formula & symmetry & functional & energy of formation [eV/atom] \\
\hline
orthorhombic Ru$_{2}$CuSe$_{5}$ & Pca2$_{1}$ & ML-r2SCAN+rVV10 & -0.38 \\